## ordered P2Se2.5S2.5 (space group Fdd2)
ML-r2SCAN+rVV10 results
transverse sound velocity: 1.4 km/s

## AsCdCuMgRh2Ru (space group P4mm)
ML-r2SCAN meta-GGA results
transverse sound velocity: 2.6 km/s

## CLa6S5 (space group C2/m)
ML-r2SCAN meta-GGA results
transverse sound velocity: 2.9 km/s

## K10Mn2Pu3S20Y5 (space group P2/m)
ML-r2SCAN+rVV10 results
transverse sound velocity: 2.7 km/s

## CsKS2Se2Y2 (space group P-3m1)
ML-r2SCAN meta-GGA results
transverse sound velocity: 2.6 km/s

## Ag4Al6Ca8La3 (space group P21)
ML-r2SCAN meta-GGA results
transverse sound velocity: 2.3 km/s

## Fe2Ge4Si5W10 (space group Cmcm)
ML-r2SCAN meta-GGA results
transverse sound velocity: 3.0 km/s

## CrSr2Te4 (space group C2/m)
ML-r2SCAN meta-GGA results
transverse sound velocity: 1.6 km/s

## F7FeMnSr (space group C2/c)
ML-r2SCAN+U results
transverse sound velocity: 2.6 km/s

## Sc4STe2Se (space group Pm)
ML-r2SCAN meta-GGA results
transverse sound velocity: 3.0 km/s

## PPd2Te (space group R-3m)
ML-r2SCAN meta-GGA results
transverse sound velocity: 1.6 km/s

## Rb6GaN3 (space group P-4m2)
ML-r2SCAN meta-GGA results
transverse sound velocity: 1.5 km/s